{"formula": "ZrVO3", "sg": "R-3", "case": "(10-11) surface, from the bulk band edges", "xc": "ML-r²SCAN+U", "ionization energy [eV]": 3.63}
{"formula": "(010) triclinic Cs2PtSe16 surface", "sg": "P1", "case": "from the bulk band edges", "xc": "ML-HSE", "ionization energy [eV]": 5.22}
{"formula": "GaOF", "sg": "Pnma", "case": "(201) surface, from the bulk band edges", "xc": "ML-HSE", "ionization energy [eV]": 10.06}
{"formula": "monoclinic KCaMg2(HPO4)2(PO4)", "sg": "C2/c", "case": "(10-1) facet, from the bulk band edges", "xc": "ML-r²SCAN+U", "ionization energy [eV]": 7.20}
{"formula": "(001) orthorhombic Mg4TiF12 surface", "sg": "Pmm2", "case": "from the bulk band edges", "xc": "ML-r²SCAN+U", "ionization energy [eV]": 10.40}
{"formula": "(10-1) monoclinic ordered KRbMnBr0.5Cl3.5 surface", "sg": "P2_1/m", "case": "from the bulk band edges", "xc": "ML-r²SCAN+U+rVV10", "ionization energy [eV]": 5.98}
{"formula": "(10-3) monoclinic SiAs2S4 surface", "sg": "C2", "case": "from the bulk band edges", "xc": "ML-HSE", "ionization energy [eV]": 6.27}
{"formula": "(10-1) monoclinic Y3SbO3 surface", "sg": "C2/m", "case": "from the bulk band edges", "xc": "ML-HSE", "ionization energy [eV]": 3.27}
{"formula": "SrO", "sg": "Fm-3m", "case": "(100) surface, from the bulk band edges", "xc": "ML-HSE", "ionization energy [eV]": 4.58}
{"formula": "Mg2Hf3O8", "sg": "P4332", "case": "(210) surface, from the bulk band edges", "xc": "ML-r²SCAN+U", "ionization energy [eV]": 7.21}
{"formula": "hexagonal Ba2O(O2)", "sg": "P6_3/mmc", "case": "(21-30) facet, from the bulk band edges", "xc": "ML-HSE", "ionization energy [eV]": 3.65}
{"formula": "(210) orthorhombic Na2SeS4 surface", "sg": "Pnma", "case": "from the bulk band edges", "xc": "ML-r²SCAN", "ionization energy [eV]": 5.67}
{"formula": "(001) monoclinic Sr2GeSe4 surface", "sg": "P2_1/m", "case": "from the bulk band edges", "xc": "ML-r²SCAN+rVV10", "ionization energy [eV]": 4.17}
{"formula": "(10-10) trigonal Sr2Br3F surface", "sg": "P-3m1", "case": "from the bulk band edges", "xc": "ML-HSE", "ionization energy [eV]": 7.66}
{"formula": "Y6UO12", "sg": "R-3", "case": "(0001) surface, from the bulk band edges", "xc": "ML-HSE", "ionization energy [eV]": 7.05}
{"formula": "Rh2NiO4", "sg": "Fd-3m", "case": "(110) surface, from the bulk band edges", "xc": "ML-r²SCAN", "ionization energy [eV]": 5.25}
{"formula": "(111) orthorhombic CaMnFeO4 surface", "sg": "Pnma", "case": "from the bulk band edges", "xc": "ML-HSE", "ionization energy [eV]": 5.53}
{"formula": "(10-11) hexagonal Rb3W2F9 surface", "sg": "P6_3/mmc", "case": "from the bulk band edges", "xc": "ML-r²SCAN+U+rVV10", "ionization energy [eV]": 4.37}
{"formula": "(201) orthorhombic TlWO4 surface", "sg": "Cmmm", "case": "from the bulk band edges", "xc": "ML-r²SCAN+U", "ionization energy [eV]": 6.57}
{"formula": "(31-4) monoclinic ErCu2O4 surface", "sg": "C2/c", "case": "from the bulk band edges", "xc": "ML-r²SCAN", "remark": "4f levels left out", "ionization energy [eV]": 5.52}
{"formula": "(110) monoclinic NaBaP3O6N3H3 surface", "sg": "C2/m", "case": "from the bulk band edges", "xc": "ML-HSE", "ionization energy [eV]": 7.17}
{"formula": "(10-10) hexagonal PbZrO3 surface", "sg": "P6_3/mmc", "case": "from the bulk band edges", "xc": "ML-r²SCAN+U", "ionization energy [eV]": 5.32}
{"formula": "GaUO2(SeO3)Cl", "sg": "P21/c", "case": "(001) surface, from the bulk band edges", "xc": "ML-r²SCAN", "ionization energy [eV]": 7.24}
{"formula": "(100) tetragonal Bi3InO6 surface", "sg": "I4/m", "case": "from the bulk band edges", "xc": "ML-HSE", "ionization energy [eV]": 5.77}
{"formula": "(0001) hexagonal GeOS surface", "sg": "P6_3/m", "case": "from the bulk band edges", "xc": "ML-r²SCAN", "ionization energy [eV]": 7.15}
{"formula": "(11-1) monoclinic LaYMoO6 surface", "sg": "C2/c", "case": "from the bulk band edges", "xc": "ML-r²SCAN", "ionization energy [eV]": 6.91}
{"formula": "(20-1) monoclinic ZnBe4Te5 surface", "sg": "C2", "case": "from the bulk band edges", "xc": "ML-HSE", "ionization energy [eV]": 5.57}
{"formula": "(100) orthorhombic SrSO4 surface", "sg": "Cmcm", "case": "from the bulk band edges", "xc": "ML-r²SCAN", "ionization energy [eV]": 7.67}
{"formula": "C2H3TlS3", "sg": "P21/c", "case": "(001) surface, from the bulk band edges", "xc": "ML-r²SCAN+rVV10", "ionization energy [eV]": 5.27}
{"formula": "(001) monoclinic YNb3N6 surface", "sg": "P2_1/m", "case": "from the bulk band edges", "xc": "ML-HSE", "ionization energy [eV]": 5.68}
{"formula": "Rb3BS3", "sg": "C2/c", "case": "(10-1) surface, from the bulk band edges", "xc": "ML-r²SCAN", "ionization energy [eV]": 3.71}
{"formula": "(100) orthorhombic TlBiSe3 surface", "sg": "Cmc2_1", "case": "from the bulk band edges", "xc": "ML-r²SCAN+rVV10", "ionization energy [eV]": 5.40}